1. tetragonal TlV2InO8 (P4mm, No. 99), at 300 K: ML-DFT (r2SCAN) median phonon mean free path for heat conduction 9 nm
2. tetragonal CaMn3CuBN3 (P4/nmm, No. 129): ML-DFT (r2SCAN) modulus of the electron spin polarization P(E_F) 1 %